Estimated by a model fitted to DFT

Compound  Space group  Case  Theory  Remark  Result
zinc-blende Si0.5Ge0.5  -  defect pair of the Mn interstitial and a B dopant on a Si site, an ordered alloy  surrogate HSE06  -  binding energy (B_Si^- + Mn_i^2+ -> (B_Si-Mn_i)^+, isolated defects minus complex) 0.93 eV
HfO2  Pca21  C on O's site next to Lu on Hf's site  ML-predicted HSE06  -  binding energy (C_O^4+ + Lu_Hf^- -> (C_O-Lu_Hf)^3+, isolated defects minus complex) 0.89 eV
cubic YAG  Ia-3d, #230  In_i diffusion, garnet, singly positive  ML-estimated r2SCAN  -  migration barrier 0.73 eV
gallium nitride  -  defect pair of the Cr interstitial and a Li dopant on a Ga site  ML-predicted HSE06  -  binding energy (Li_Ga^- + Cr_i^2+ -> (Li_Ga-Cr_i)^+, isolated defects minus complex) 3.63 eV
germanium  -  defect pair of a Te substitutional and an As substitutional  ML-estimated HSE06  -  binding energy (neutral defects, isolated defects minus complex) 0.29 eV
ZnS  F-43m  Ta migration by the interstitial mechanism, zinc-blende, charge +2  ML-HSE06  -  migration barrier 1.2 eV
α-alumina  R-3c, #167  defect pair of a Si dopant on an Al site and an As dopant on an O site  surrogate HSE06  shallow levels aren't counted  (2+/+) charge transition level above the VBM 2.13 eV
cubic carbon  Fd-3m, #227  defect pair of the Cr interstitial and a Mo substitutional  ML-predicted HSE06  shallow levels aren't counted  (+/0) charge transition level above the VBM 3.16 eV
hafnon (hafnium silicate)  -  defect pair of antisite Si on the Hf sublattice and a Ba dopant on a Si site  ML-predicted HSE06  -  binding energy (Ba_Si^0 + Si_Hf^0 -> (Ba_Si-Si_Hf)^0, isolated defects minus complex) 2.21 eV
InP  F-43m  Mo migration by the interstitial mechanism, zinc-blende, charge 0  ML-r2SCAN  -  migration barrier 1.07 eV
2H-molybdenum disulfide  -  defect pair of the Co interstitial and an In dopant on a Mo site  surrogate HSE06  -  binding energy (In_Mo^2- + Co_i^+ -> (In_Mo-Co_i)^-, isolated defects minus complex) 0.95 eV
MgO  Fm-3m  Zn on Mg's site next to Zr on Mg's site  surrogate HSE06  -  binding energy (Fermi level at the conduction band minimum, isolated defects minus complex) 0.53 eV
4H-silicon carbide  P63mc, #186  defect pair of the N interstitial and a B dopant on a C site  ML-estimated HSE06  -  binding energy (B_C^0 + N_i^+ -> (B_C-N_i)^+, isolated defects minus complex) 2.57 eV
monoclinic zirconia  P21/c, #14  Ba–vacancy pair moving on the Zr sublattice, monoclinic, net charge -6  estimated HSE06  -  migration barrier 2.91 eV
sinoite (disilicon dinitride oxide)  -  defect pair of a Li dopant on a Si site and a Ca dopant on a Si site  ML-estimated HSE06  -  binding energy (Ca_Si^0 + Li_Si^0 -> (Ca_Si-Li_Si)^0, isolated defects minus complex) 2.57 eV
monoclinic ordered Hf0.5Zr0.5O2  Pc, #7  Ar_i diffusion, ordered ferroelectric, net charge 0  ML-predicted r2SCAN  -  migration barrier 1.49 eV
bixbyite indium oxide  -  defect pair of a Te dopant on an O site and a F dopant on an O site  ML-estimated HSE06  shallow levels aren't counted  (7+/5+) charge transition level below the CBM 2.22 eV
CuAu-type In0.5Ga0.5As  -  defect pair of the Li interstitial and a Li dopant on an In site, an ordered alloy  ML-HSE06  -  binding energy (neutral defects, isolated defects minus complex) 1.32 eV
trigonal germanium dioxide  P3121, #152  W_i diffusion, α-quartz, singly positive  surrogate HSE06  -  migration barrier 1.06 eV
tetragonal titanium dioxide  P42/mnm, #136  Ni_i diffusion, rutile, net charge 0  ML-r2SCAN  -  migration barrier 0.48 eV
zinc selenide  -  Lu_i diffusion, triply positive  estimated HSE06  -  migration barrier 1.32 eV
monoclinic gallium oxide  -  defect pair of an Y dopant on a Ga site and a P dopant on an O site  ML-estimated HSE06  -  binding energy (Fermi level in the middle of the gap, isolated defects minus complex) -0.2 eV
Si  Fd-3m  vanadium migration by the interstitial mechanism, diamond-cubic, charge +3  ML-predicted r2SCAN  -  migration barrier 1.28 eV
h-BN  P63/mmc  Ga on B's site next to O on N's site  ML-estimated HSE06  shallow levels aren't counted  (0/−) charge transition level above the VBM 3.82 eV
zinc-blende GaAs  F-43m  F on As's site next to interstitial Ni  ML-estimated HSE06  -  binding energy (F_As^0 + Ni_i^0 -> (F_As-Ni_i)^0, isolated defects minus complex) 0.79 eV
hexagonal La2O3  P-3m1  P on O's site next to Si on La's site  estimated HSE06  shallow levels aren't counted  (2+/0) charge transition level above the VBM 2.64 eV
AlN  P63mc  Fe migration by the interstitial mechanism, wurtzite, charge +1  ML-estimated r2SCAN  -  migration barrier 1.22 eV
ZnTe  F-43m  Cd on Zn's site next to interstitial Zn  surrogate HSE06  -  binding energy (Fermi level at the valence band maximum, isolated defects minus complex) 0.19 eV
monoclinic IGZO  P2/m, #10  defect pair of a Zr dopant on a Ga site and a Ta dopant on an In site, an ordered alloy  ML-predicted HSE06  -  binding energy (Fermi level in the middle of the gap, isolated defects minus complex) -0.33 eV
zinc oxide  -  defect pair of a S dopant on an O site and a N dopant on an O site  estimated HSE06  shallow levels aren't counted  (0/−) charge transition level above the VBM 1.61 eV
α-quartz silica  P3221, #154  defect pair of the Li interstitial and a Nb dopant on a Si site  estimated HSE06  -  binding energy (Nb_Si^- + Li_i^+ -> (Nb_Si-Li_i)^0, isolated defects minus complex) 1.79 eV
TaC  Fm-3m  Zr migration by the vacancy mechanism, rock-salt, on Ta's site, paired with a vacancy of Ta  ML-estimated r2SCAN  -  migration barrier 5.07 eV